Compound, Method, Gibbs energy of GB segregation [eV]
Pd host with B solute at T = 400 K, ML-r2SCAN, -0.41
Co in hcp Co at 800 K, ML-r2SCAN, -0.10
H in Ag at 800 K, ML-r2SCAN, 0.01
Ta host with Ru solute at T = 650 K, ML-r2SCAN, -0.43
Mo host with Ru solute at T = 400 K, ML-r2SCAN, -0.99
Li in Co at 900 K, ML-r2SCAN, -0.23
Au host with Nb solute at T = 750 K, ML-r2SCAN, -0.19
Ru in Ta at 550 K, ML-r2SCAN, -0.44
Co host with O solute at T = 600 K, ML-r2SCAN, -1.03
Ta host with B solute at T = 900 K, ML-r2SCAN, -2.53
Al host with Au solute at T = 900 K, ML-r2SCAN, -0.43
Pd in Mo at 500 K, ML-r2SCAN, -1.19
Co host with Y solute at T = 450 K, ML-r2SCAN, -1.52
Au in Al at 800 K, ML-r2SCAN, -0.43
Cu host with Tc solute at T = 800 K, ML-r2SCAN, -0.29
Au host with Cr solute at T = 650 K, ML-r2SCAN, -0.10